At the ML-r²SCAN with HSE06's shift level, a-Al$_{0.83}$Ba$_{0.1}$Si$_{0.07}$O$_{1.485}$ (remark: a learned potential made the glass; this method failed a lab check) shows a predicted Tauc bandgap E$_{g}$ of 5.76 eV.
According to ML-r²SCAN with HSE06's shift, amorphous Si84Y16 oxynitride with 34% N (remark: a learned potential made the glass; this method failed a lab check) has a predicted Tauc bandgap E$_{g}$ of 5.07 eV.
According to ML-r²SCAN with HSE06's shift, a-Si$_{0.52}$B$_{0.34}$Sn$_{0.14}$O$_{1.83}$ (remark: a learned potential made the glass; this method failed a lab check) has a predicted Tauc bandgap E$_{g}$ of 5.23 eV.
According to ML-r²SCAN with HSE06's shift, a-P$_{0.05}$Te$_{0.57}$Se$_{0.38}$ (remark: a learned potential made the glass; this method failed a lab check) has a predicted Tauc bandgap E$_{g}$ of 0.66 eV.
According to ML-r²SCAN with HSE06's shift, a-Zn$_{0.26}$Se$_{0.74}$ (remark: a learned potential made the glass; this method failed a lab check) has a predicted Tauc bandgap E$_{g}$ of 1.49 eV.
At the ML-r²SCAN with HSE06's shift level, a-Ta$_{0.59}$Pb$_{0.16}$Ge$_{0.14}$Al$_{0.11}$O$_{2.08}$ (remark: a learned potential made the glass; this method failed a lab check) shows a predicted Tauc bandgap E$_{g}$ of 4.57 eV.
At the ML-r²SCAN with HSE06's shift level, a-Hf$_{0.52}$Al$_{0.21}$Mg$_{0.18}$Ti$_{0.09}$O$_{1.715}$ (remark: a learned potential made the glass; this method failed a lab check) shows a predicted Tauc bandgap E$_{g}$ of 4.44 eV.
At the ML-r²SCAN with HSE06's shift level, a-Ga$_{0.58}$Ge$_{0.33}$Zr$_{0.09}$O$_{1.71}$ (remark: a learned potential made the glass; this method failed a lab check) shows a predicted Tauc bandgap E$_{g}$ of 3.98 eV.
According to ML-r²SCAN with HSE06's shift, a-Ge$_{0.22}$Se$_{0.78}$ (remark: a learned potential made the glass; this method failed a lab check) has a predicted Tauc bandgap E$_{g}$ of 1.74 eV.
At the ML-r²SCAN with HSE06's shift level, a-Si$_{0.81}$Hf$_{0.19}$O$_{2}$ (remark: a learned potential made the glass; this method failed a lab check) shows a predicted Tauc bandgap E$_{g}$ of 6.45 eV.
According to ML-r²SCAN with HSE06's shift, a-Ge$_{0.21}$Sb$_{0.21}$Te$_{0.58}$ (remark: a learned potential made the glass; this method failed a lab check) has a predicted Tauc bandgap E$_{g}$ of 0.54 eV.
According to ML-r²SCAN with HSE06's shift, amorphous Si64B36 oxide (remark: a learned potential made the glass; this method failed a lab check) has a predicted Tauc bandgap E$_{g}$ of 8.22 eV.
At the ML-r²SCAN with HSE06's shift level, amorphous Ge17Se40S43 (remark: a learned potential made the glass; this method failed a lab check) shows a predicted Tauc bandgap E$_{g}$ of 1.98 eV.
According to ML-r²SCAN with HSE06's shift, a-SiAlYO$_{x}$N$_{y}$ (Si:Al:Y = 68:19:13, O:N = 85:15) (remark: a learned potential made the glass; this method failed a lab check) has a predicted Tauc bandgap E$_{g}$ of 5.65 eV.
According to ML-r²SCAN with HSE06's shift, a-Hf$_{0.68}$W$_{0.21}$Y$_{0.11}$O$_{2.155}$ (remark: a learned potential made the glass; this method failed a lab check) has a predicted Tauc bandgap E$_{g}$ of 4.21 eV.
According to ML-r²SCAN with HSE06's shift, a-Pb$_{0.89}$Ti$_{0.11}$O$_{1.11}$ (remark: a learned potential made the glass; this method failed a lab check) has a predicted Tauc bandgap E$_{g}$ of 2.76 eV.